Properties predicted by machine learning for possibly hypothetical materials

At the ML-DFT (r2SCAN) level, VNi3 on top of CdS(10-10) shows an interfacial energy σ of 0.93 J/m^2.